| formula | functional | minimum interfacial distance [Å] |
|---|---|---|
| BaAgP(0001) (P6₃/mmc)/rubidium bromide (110) (Fm-3m) | ML-r2SCAN+rVV10 | 3.20 |